Machine-learning estimates, not calculations

Compound & Method & Remark & Ideal work of separation [J/m2] \\
\hline
TaB2(0001)/Zr2Ni(110) interface & ML-predicted r²SCAN+rVV10 & - & 6.13 \\
Ge(110)/BeS(110) interface & ML-predicted r²SCAN+rVV10 & - & 0.66 \\
TiSe2(0001)/Li2S(111) interface & ML-predicted r²SCAN+rVV10 & this method failed a lab check: work of separation & 0.36 \\
P-3m1 PtS2(0001) on R-3m YOF(0001) & ML-predicted r²SCAN+rVV10 & - & 0.27 \\
Na(110)/Hf3Al3C5(0001) interface & ML-predicted r²SCAN+rVV10 & - & 1.03 \\
P21/m TaS3(10-1) on Pmc21 ScAlN2(010) [wurtzite (10-10)] & ML-predicted r²SCAN+rVV10 & this method failed a lab check: work of separation & 1.32 \\
K(110) on PtSi(011) & ML-predicted r²SCAN+rVV10 & this method has passed no lab check, and failed one on pairs that react & 1.44 \\
P-6m2 ZrTe(11-20) on Pnma Ni3B(001) & ML-predicted r²SCAN+rVV10 & - & 2.81 \\
CaS(100)/AgLaOS(001) interface & ML-predicted r²SCAN+rVV10 & - & 1.24 \\
P42/mnm ZnF2(100) on P4/nmm BaHCl(001) & ML-predicted r²SCAN+rVV10 & - & 0.43 \\
P63/mmc Dy(0001) on P3121 GeO2(10-10) & ML-predicted r²SCAN+rVV10 & this method failed a lab check: work of separation & 4.32 \\
Ta3AlC2(0001)/Zr(0001) interface & ML-predicted r²SCAN+rVV10 & - & 4.49 \\
Zr2Si(101)/ZnSe2(110) interface & ML-predicted r²SCAN+rVV10 & this method failed a lab check: work of separation & 3.01 \\
GeF2(101)/BaTe3(100) interface & ML-predicted r²SCAN+rVV10 & - & 0.22 \\
HoRh(110)/ScNiSb(110) interface & ML-predicted r²SCAN+rVV10 & this method failed a lab check: work of separation & 2.55 \\
Pt2B(0001)/ferroelectric orthorhombic HfO2(210) interface & ML-predicted r²SCAN+rVV10 & this method failed a lab check: work of separation & 1.41 \\